Estimated by a model fitted to DFT

I4/mmm Dy$_2$O$_2$Te(103) covered by I4/mmm Gd$_2$BiO$_2$(103) by ML-r²SCAN+rVV10 (remark: this method failed a lab check: work of separation) => work of separation 1.4 J/m2
P$\bar{6}$m2 NbN(10$\bar{1}$1) covered by C2/m Pt$_3$Si(10$\bar{1}$) by ML-r²SCAN+rVV10 => work of separation 4.2 J/m2
PtSi(011)–Al$_3$Sc(111) interface by ML-r²SCAN+rVV10 (remark: this method has passed no lab check, and failed one on pairs that react) => work of separation 2.5 J/m2
Pm$\bar{3}$m TmAu(110) covered by P6$_3$/m Nb$_3$Se$_4$(10$\bar{1}$0) by ML-r²SCAN+rVV10 => work of separation 2 J/m2
P6/mmm LaZn5(0001) on P4/nmm SnO(001) by ML-r²SCAN+rVV10 (remark: this method failed a lab check: work of separation) => work of separation 0.7 J/m2
R$\bar{3}$m PdCoO$_2$(01$\bar{1}$5) covered by I4/mcm Ni$_2$B(110) by ML-r²SCAN+rVV10 => work of separation 3.5 J/m2
P6322 Ni3N(10-11) on R-3m HgIn(11-20) by ML-r²SCAN+rVV10 => work of separation 3 J/m2
Im$\bar{3}$m Mo(100) covered by P2$_1$/c Pt$_5$Se$_4$(001) by ML-r²SCAN+rVV10 => work of separation 3 J/m2
Pm$\bar{3}$m HoHg(110) covered by Pm$\bar{3}$m HfRu(100) by ML-r²SCAN+rVV10 => work of separation 3.4 J/m2
R$\bar{3}$m PdCoO$_2$(01$\bar{1}$2) covered by P6$_3$/mmc Sr(10$\bar{1}$1) by ML-r²SCAN+rVV10 => work of separation 2.3 J/m2
Im$\bar{3}$ IrAs$_3$(100) covered by P4mm PbTiO$_3$(100) by ML-r²SCAN+rVV10 => work of separation 0.6 J/m2
P63/mmc Nb4AlC3(0001) on Pm-3m NdZn(100) by ML-r²SCAN+rVV10 => work of separation 3.4 J/m2